Surrogate-model predictions

With surrogate r2SCAN+rVV10, we obtain for MgAg(100) (Pm-3m)/MgSe(100) (Fm-3m) (remark: this method failed a lab check: work of separation) a separation work of 0.71 J m-2.
Calculations on WP2(111) (Cmc21)/CuPN2(100) (I-42d) with surrogate r2SCAN+rVV10 (remark: this method failed a lab check: work of separation) yield a separation work of 2.44 J m-2.
With surrogate r2SCAN+rVV10, we obtain for Ag(111) on Nb-ended Nb2AlC(0001) (211 MAX structure) (remark: this method has passed no lab check, and failed one on pairs that react) an ideal work of separation (W_sep) of 3.28 J m-2.
With surrogate r2SCAN+rVV10, we obtain for TaB(001) (Cmcm)/ThSe(100) (Fm-3m) a separation work of 2.83 J m-2.
Calculations on LuRh2(111) (Fd-3m)/ZrCl2(0001) (R3m) with surrogate r2SCAN+rVV10 (remark: this method failed a lab check: work of separation) yield a separation work of 0.61 J m-2.
With surrogate r2SCAN+rVV10, we obtain for RuAl(110) on YF3(010) (β-YF3 structure) (remark: this method failed a lab check: a work of adhesion's change between two substrates) an ideal work of separation (W_sep) of 0.42 J m-2.
Calculations on R-3m B6P(0001) on Fm-3m Be2C(111) with surrogate r2SCAN+rVV10 yield a separation work of 1.98 J m-2.
With surrogate r2SCAN+rVV10, we obtain for Ta2C(01-11) (P-3m1)/AlP(110) (F-43m) (remark: this method failed a lab check: work of separation) a separation work of 2.25 J m-2.
Calculations on I41/amd Sn(101) on Fm-3m CoSi2(111) with surrogate r2SCAN+rVV10 yield a separation work of 1.9 J m-2.
Calculations on TmTl(100) (Pm-3m)/Zr3Al3C5(0001) (P63/mmc) with surrogate r2SCAN+rVV10 yield a separation work of 2.67 J m-2.
Calculations on Pnma Ni2Ge(001) on P63/mmc Na3Sb(0001) with surrogate r2SCAN+rVV10 (remark: this method failed a lab check: work of separation) yield a separation work of 1.3 J m-2.
Calculations on R-3c Al2O3(01-12) on R-3c Ga2O3(10-11) with surrogate r2SCAN+rVV10 yield a separation work of 2.18 J m-2.
With surrogate r2SCAN+rVV10, we obtain for ScPd3(111) (Pm-3m)/Nb2O5(100) (C2/c) (remark: this method failed a lab check: work of separation) a separation work of 1.63 J m-2.
With surrogate r2SCAN+rVV10, we obtain for AgAlO2(10-10) (P63/mmc)/BaSnO3(110) (Pm-3m) a separation work of 1.04 J m-2.
With surrogate r2SCAN+rVV10, we obtain for PdGe(111) (Pnma)/TaC(100) (Fm-3m) a separation work of 1.71 J m-2.
With surrogate r2SCAN+rVV10, we obtain for Na(100) (Im-3m)/GeTe(100) (Fm-3m) (remark: this method failed a lab check: work of separation) a separation work of 0.77 J m-2.
With surrogate r2SCAN+rVV10, we obtain for BaTiO3(100) (Amm2)/Na4OI2(001) (I4/mmm) a separation work of 0.37 J m-2.
Calculations on ZrNi3(10-11) (P63/mmc)/VB(111) (Cmcm) with surrogate r2SCAN+rVV10 yield a separation work of 4.6 J m-2.
Calculations on a Ti(0001) coating on NbSi2(11−21) (C40 type) with surrogate r2SCAN+rVV10 (remark: this method has passed no lab check, and failed one on pairs that react) yield an ideal work of separation (W_sep) of 4.37 J m-2.
Calculations on GeSe(100) (Pnma)/Tb2O2Te(101) (I4/mmm) with surrogate r2SCAN+rVV10 yield a separation work of 0.66 J m-2.
Calculations on NiGe(001) (Pnma)/YGe3(021) (Cmcm) with surrogate r2SCAN+rVV10 yield a separation work of 1.85 J m-2.
With surrogate r2SCAN+rVV10, we obtain for Mg(0001) (P63/mmc)/TiAl(110) (P4/mmm) a separation work of 1.91 J m-2.
With surrogate r2SCAN+rVV10, we obtain for Im-3m W(110) on Pnma GdAlO3(110) (remark: this method failed a lab check: work of separation) a separation work of 1.86 J m-2.
With surrogate r2SCAN+rVV10, we obtain for Pm-3m MgPd(110) on Cmcm Pd3S(001) a separation work of 2.39 J m-2.
With surrogate r2SCAN+rVV10, we obtain for MnGa(001) (P4/mmm)/Cu3Sn(001) (Pmmn) a separation work of 2.8 J m-2.
With surrogate r2SCAN+rVV10, we obtain for Au(111) (Fm-3m)/Bi2Te3(0001) (R-3m) (remark: this method failed a lab check: work of separation) a separation work of 0.69 J m-2.
With surrogate r2SCAN+rVV10, we obtain for Cu3Al(001) (Pmmn)/Al2O3(11-23) (R-3c) (remark: this method failed a lab check: work of separation) a separation work of 1.78 J m-2.
With surrogate r2SCAN+rVV10, we obtain for C(0001) (P63/mmc)/Mn2Au(001) (I4/mmm) a separation work of 0.63 J m-2.
Calculations on Zr3Al3C5(0001) (P63/mmc)/In(101) (I4/mmm) with surrogate r2SCAN+rVV10 yield a separation work of 1.82 J m-2.
Calculations on Fd-3m YPt2(111) on Pm-3m PrHg(111) with surrogate r2SCAN+rVV10 yield a separation work of 3.23 J m-2.
With surrogate r2SCAN+rVV10, we obtain for Ga(001) (Cmce)/CaTiO3(010) (Pnma) (remark: this method failed a lab check: work of separation) a separation work of 0.82 J m-2.
Calculations on Cmcm ZrSi(010) on Fd-3m MgAl2O4(100) with surrogate r2SCAN+rVV10 (remark: this method failed a lab check: work of separation) yield a separation work of 1.38 J m-2.